According to ML-DFT-r2SCAN, the niobium dihydride/3C-SiC(110) metal-semiconductor junction has an interfacial energy per unit area (γ_int) of 1.87 J m⁻².
At the ML-DFT-r2SCAN level, the iron tetraboride/O-terminated diamond(111) metal-semiconductor junction shows an interfacial energy per unit area (γ_int) of -4.40 J m⁻².
At the ML-DFT-r2SCAN level, ZrNi3 on β-Ga2O3(100) shows an interfacial energy per unit area (γ_int) of -1.00 J m⁻².
According to ML-DFT-r2SCAN, the NbIr/aluminum arsenide (001) metal-semiconductor junction has an interfacial energy per unit area (γ_int) of 1.01 J m⁻².
At the ML-DFT-r2SCAN level, the V3Pd/cadmium telluride (001) metal-semiconductor junction shows an interfacial energy per unit area (γ_int) of 0.94 J m⁻².
According to ML-DFT-r2SCAN, the Sc3RuC4/SiGe(001) metal-semiconductor junction has an interfacial energy per unit area (γ_int) of 0.14 J m⁻².
According to ML-DFT-r2SCAN, Mg2La on N-terminated diamond(110) has an interfacial energy per unit area (γ_int) of 4.24 J m⁻².
According to ML-DFT-r2SCAN, the VPd2/InGaP2(110) metal-semiconductor junction has an interfacial energy per unit area (γ_int) of -0.03 J m⁻².
At the ML-DFT-r2SCAN level, the niobium carbide/cadmium telluride (001) metal-semiconductor junction shows an interfacial energy per unit area (γ_int) of 1.00 J m⁻².
According to ML-DFT-r2SCAN, the YPd3/silicon(001) metal-semiconductor junction has an interfacial energy per unit area (γ_int) of -0.04 J m⁻².
According to ML-DFT-r2SCAN, the holmium/zinc oxide (0001) metal-semiconductor junction has an interfacial energy per unit area (γ_int) of -7.10 J m⁻².
According to ML-DFT-r2SCAN, the Ni2In3/zinc telluride (110) metal-semiconductor junction has an interfacial energy per unit area (γ_int) of 0.84 J m⁻².